Y3Cu4Sn2Si2 (Immm) by ML-r²SCAN => reflectivity at 650 nm 48.8 %
Bi1 Ni1 Rh2 Y1 (P4/mmm) by ML-r²SCAN => reflectivity at 650 nm 56.2 %
Al3 La2 Mg1 Sn4 (P-4m2) by ML-r²SCAN => reflectivity at 650 nm 59.8 %
Ge1 Mn4 Mo1 (F-43m) by ML-r²SCAN => reflectivity at 650 nm 60.8 %
Ca2LaPu3In3GaPt2 (Cm) by ML-r²SCAN => reflectivity at 650 nm 55.7 %
ScTiO (P4/nmm) by ML-r²SCAN => reflectivity at 650 nm 48.0 %
Rh1 Sc1 Y1 (Imma) by ML-r²SCAN => reflectivity at 650 nm 51.2 %
LuAlGaO2 (P4/nmm) by ML-r²SCAN => reflectivity at 650 nm 57.8 %